Output of a DFT surrogate for possibly hypothetical materials:

We ran an ML model of the study of adsorption in HSE06+D4 (starting from r²SCAN's structures) on the (10-10) surface of Ca2Cd6As3 (P-62m) and found that its adsorption energy E_ads of CO calculated using HSE06 with the D4 dispersion correction is -0.55 eV.

We ran an ML model of the study of adsorption in HSE06 (starting from r²SCAN's structures) on the (103) surface of LiCu3ZnAs2S7 (P1) and found that its HSE06-calculated hydrogen adsorption energy ΔE_H is -0.41 eV.

When NiCo6Fe(20-21) (P-6m2, #187) is calculated with ML-RPBE, the OH adsorption energy (RPBE) is -0.36 eV.

We ran ML-BEEF-vdW, on RPBE's structures on Ti3Si(100) (Pm-3n, #223) and found that its N adsorption energy (BEEF-vdW) is -2.99 eV.

We ran ML-RPBE on SnHgAg2TeS3(010) (Cm, #8) and found that its CO adsorption energy (RPBE) is -0.17 eV.

When Sn2ZnAs3(010) (Cc, #9) is calculated with ML-RPBE, the chlorine adsorption energy calculated with the RPBE functional is -0.52 eV.

When GaAu(0001) (P6_3/mmc, #194) is calculated with ML-RPBE, the sulfur adsorption energy calculated with the RPBE functional is -0.18 eV.

When CuPt2B2(100) (I4/mmm, #139) is calculated with an ML model of the study of adsorption in HSE06+D4 (starting from r²SCAN+rVV10's structures), the ΔE_O* (HSE06+D4) is -0.76 eV.